Calculated results with some random noise added

Within approximate HSE06, the Ti_Hf-N_i complex in m-HfO2 (remark: Ti_Hf–N_i(-3) can rearrange into a lower defect; Ti_Hf–N_i can rearrange into a lower defect) is found to have a ε(-1/-3) above the valence band maximum of 3.72 eV.